Estimates, from a fitted model

ML-estimated lattice constant a [nm]
RuMg2Li (Fm-3m, #225) 0.5808
Nb6ErSi5 (R-3m, #166) 0.678
V2Be2SrSe8 (R-3m, #166) 0.913
GaAlCl6 (R-3, #148) 0.715
Dy4Si2Se3O7 (I4_1/amd, #141) 0.967
WFeClO4 (P4/nmm, #129) 0.654
LaGaRe (P4/nmm, #129) 0.6127
TiBe2La2O7 (P-42_1m, #113) 0.683
CoMnAl2 (Pm-3m, #221) 0.4041
YbOs1.9Ni0.1Si2 (I4/mmm, #139) 0.4299
BiS2Sn (P6_3/mmc, #194) 0.3844
Li0.78Ag0.22GaSe2 (I-42d, #122) 0.5886
Nd2AuO2 (I4/mmm) 0.4539
Ti2ZrB2 (P4/mbm) 0.5479
Co4MnGe3 (P6_3/mcm, #193) 0.5853
DyP2S4 (P42/mnm) 0.973
CuFeGaMn (F-43m, #216) 0.6008
Al2CuS4 (Fd-3m) 0.947
Ag3GdBr6 (R-3, #148) 0.907
Nb0.8Ta0.2C (Fm-3m, #225) 0.4619
BaMn0.92Mg0.08AsF (P4/nmm, #129) 0.4299
NiPbS2O8 (P43212) 0.6194
BiNa3O3 (I4_1, #80) 0.913
YNi0.13BiPt0.87 (F-43m) 0.697
Gd0.96Dy0.04H3 (P-3c1, #165) 0.662
Fe0.2Y1.8O3 (Ia-3, #206) 1.104
Zr0.71Sm0.29O1.925 (Fm-3m, #225) 0.703
Ta2AlMg3 (Fd-3m, #227) 0.854
TePO4 (P4_2/mnm, #136) 0.679
DyNi2Ge2 (I4/mmm) 0.4023
Remeika phase Sn13Co4Sm3 0.916
SrCdPF (P4/nmm) 0.4193